Ba3Zn2In4Ge2Se2O8 (space group P-1) by ML-r2SCAN+rVV10 -> m_e* 0.6 m_e
monoclinic RbAlS2 (space group C2/m) by ML-r2SCAN+rVV10 -> m_e* 0.4 m_e
tetragonal CaAl2Se4 (space group I422) by ML-r2SCAN+rVV10 -> m_e* 0.5 m_e
trigonal AgMnF9 (space group P-3) by ML-r2SCAN+rVV10 -> m_e* 9 m_e
cubic Ba(BrO3)2 (space group Pa-3) by ML-r2SCAN+rVV10 -> m_e* 3 m_e
tetragonal ordered Ga0.75Al0.25P (space group I-42m), carriers: electrons by ML-HSE06 with spin-orbit coupling where it matters, over all directions -> m_e* 0.4 m_e
orthorhombic Ca4MgHgS6 (space group Amm2) by ML-r2SCAN, without spin-orbit coupling, over all directions -> m_e* 0.4 m_e
orthorhombic C3H5NO2SZn (space group P212121) by ML-r2SCAN+rVV10 -> m_e* 3 m_e
monoclinic Pd2CdPuO6 (space group C2/m) by ML-r²SCAN -> m_e* 4 m_e
monoclinic Ca2AsIO6 (space group C2/m) by ML-r²SCAN -> m_e* 0.8 m_e
Pt2AsP3 (space group P1) by ML-r2SCAN+rVV10 -> m_e* 0.3 m_e
monoclinic RbSiF5 (space group P21/c) by ML-r²SCAN -> m_e* 0.6 m_e